Estimated by a model fitted to DFT

ML-estimated HSE06 hybrid DFT run on wurtzite GaN in P63mc, As on N's site next to La on Ga's site finished: binding energy (positive if they attract) (between neutral defects) = -0.29 eV
surrogate HSE06 hybrid DFT run on monoclinic hafnium dioxide, La–In defect pair (La(Hf)–In(Hf)) finished: binding energy (positive if they attract) (In_Hf(-1) + La_Hf(-1) → In_Hf–La_Hf(-2)) = -0.06 eV
estimated HSE06 hybrid DFT run on beta-carborundum, Sc–Be defect pair (Sc(C)–Be(Si)) finished: binding energy (positive if they attract) (Be_Si(0) + Sc_C(+2) → Be_Si–Sc_C(+2)) = 3.22 eV